Values estimated by a neural network for real and hypothetical materials (not calculations)

[ML-r2SCAN meta-GGA] Ge2ON2 in Pnma: predicted band gap = 2.95 eV
[ML-r2SCAN meta-GGA] NaMo2O5 in Cmcm: predicted band gap = 0.00 eV